Machine-learning estimates, not calculations

At the surrogate r2SCAN+rVV10 level, the rhombohedral trifluoride-type AlF₃ (101̄0)–Ca (111) interface (remark: this method failed a lab check: a work of adhesion's change between two substrates) shows an interfacial work of separation of 1.8 J/m².
According to surrogate r2SCAN+rVV10, Cu₂ZnSiS₄ (110) with a NdB₆ (111) overlayer (remark: this method failed a lab check: work of separation) has an interfacial work of separation of 0.7 J/m².
According to surrogate r2SCAN+rVV10, Cmc21 MoP2(111) on F-43m GaAs(110) (remark: this method failed a lab check: work of separation) has an interfacial work of separation of 1.1 J/m².
According to surrogate r2SCAN+rVV10, Ti₃AlN (111) with a Pt₂B (101̄0) overlayer has an interfacial work of separation of 4.9 J/m².
At the surrogate r2SCAN+rVV10 level, TaO₂ (110) with a NbB (010) overlayer shows an interfacial work of separation of 2.8 J/m².
At the surrogate r2SCAN+rVV10 level, InSb (100) with a TaMoN (001) overlayer (remark: this method failed a lab check: work of separation) shows an interfacial work of separation of 0.9 J/m².
According to surrogate r2SCAN+rVV10, SiO₂ (001) [I4̄2d] with a NiAl (111) overlayer (remark: this method failed a lab check: work of separation) has an interfacial work of separation of 2.2 J/m².
According to surrogate r2SCAN+rVV10, Mg (0001) with a TmIn₃ (110) overlayer has an interfacial work of separation of 1.4 J/m².
According to surrogate r2SCAN+rVV10, AgLaOS (001) with an IrO₂ (110) overlayer (remark: this method failed a lab check: work of separation) has an interfacial work of separation of 1.2 J/m².
At the surrogate r2SCAN+rVV10 level, Pnma PtSi(100) on Fdd2 Ba3P4(010) (remark: this method failed a lab check: work of separation) shows an interfacial work of separation of 1.5 J/m².
At the surrogate r2SCAN+rVV10 level, Hf (101̄0) with a Re (0001) overlayer shows an interfacial work of separation of 4.7 J/m².
According to surrogate r2SCAN+rVV10, Fm-3m GeTe(100) on P213 RuSi(100) has an interfacial work of separation of 1.9 J/m².
According to surrogate r2SCAN+rVV10, HfO₂ (010) [Pbca] with a Ru₅Si₃ (010) overlayer (remark: this method failed a lab check: work of separation) has an interfacial work of separation of 1.9 J/m².
At the surrogate r2SCAN+rVV10 level, the rock salt-type NbN (110)–Zn (0001) interface (remark: this method has passed no lab check, and failed one on pairs that react) shows an interfacial work of separation of 2.2 J/m².
According to surrogate r2SCAN+rVV10, ThN (111) with a Ca (110) overlayer has an interfacial work of separation of 1.8 J/m².
At the surrogate r2SCAN+rVV10 level, ε-GaSe (0001) with a SnSb₂Te₄ (0001) overlayer shows an interfacial work of separation of 0.2 J/m².
At the surrogate r2SCAN+rVV10 level, TlInSe₂ (110) with a Ti₆Ge₅ (010) overlayer (remark: this method failed a lab check: work of separation) shows an interfacial work of separation of 1.6 J/m².
According to surrogate r2SCAN+rVV10, Im-3m Ta(110) on I41/amd YVO4(110) (remark: this method failed a lab check: work of separation) has an interfacial work of separation of 2.2 J/m².
According to surrogate r2SCAN+rVV10, InAs (110) with a DyH₂ (110) overlayer (remark: this method failed a lab check: work of separation) has an interfacial work of separation of 1.1 J/m².
According to surrogate r2SCAN+rVV10, HoMg (100) with a Mo₂B (101) overlayer has an interfacial work of separation of 3.5 J/m².
At the surrogate r2SCAN+rVV10 level, Cmcm AgCuS(010) on P-4m2 Ga2AsP(001) [zincblende (100)] shows an interfacial work of separation of 0.7 J/m².
At the surrogate r2SCAN+rVV10 level, ZrIr₃ (110) with a MoC (112̄0) overlayer shows an interfacial work of separation of 5.1 J/m².
According to surrogate r2SCAN+rVV10, Cmmm Ta5B6(010) on Fm-3m ErSb(100) has an interfacial work of separation of 2.3 J/m².
At the surrogate r2SCAN+rVV10 level, TaB₂ (0001) with a Ti₃AlC₂ (0001) overlayer shows an interfacial work of separation of 7.2 J/m².
According to surrogate r2SCAN+rVV10, the TaN-terminated TaN (101̄1) (tungsten carbide type)–Ag (001) interface (remark: this method has passed no lab check, and failed one on pairs that react) has an interfacial work of separation of 2 J/m².
At the surrogate r2SCAN+rVV10 level, BaMoO₃ (100) with a body-centered cubic W (110) overlayer shows an interfacial work of separation of 3 J/m².
At the surrogate r2SCAN+rVV10 level, TiGa₃ (112) with a Hf (0001) overlayer shows an interfacial work of separation of 3.5 J/m².
At the surrogate r2SCAN+rVV10 level, P42/mnm RuO2(100) on P-3m1 CaMg2N2(10-11) (remark: this method failed a lab check: work of separation) shows an interfacial work of separation of 1.2 J/m².
According to surrogate r2SCAN+rVV10, ZrGe (110) with a Ru₄Si₃ (001) overlayer has an interfacial work of separation of 3.4 J/m².
At the surrogate r2SCAN+rVV10 level, Zr (0001) with a ZrRh₃ (110) overlayer shows an interfacial work of separation of 5.2 J/m².
At the surrogate r2SCAN+rVV10 level, ZrRh₃ (110) with a LaCuO₃ (112̄0) overlayer shows an interfacial work of separation of 4 J/m².
According to surrogate r2SCAN+rVV10, YCuS₂ (100) with a monoclinic HfO₂ (111) overlayer has an interfacial work of separation of 1.1 J/m².